# Learned estimates of DFT results (not simulated directly)

Calculations on La3Zn6Ge2Pd (Cmcm) with ML-DFT (r2SCAN) yield a Debye temperature of 290 K.
With ML-DFT (r2SCAN), we obtain for tetragonal U-Ni-Rh compound UNiRh₂ (P4/mmm) a Debye temperature of 329 K.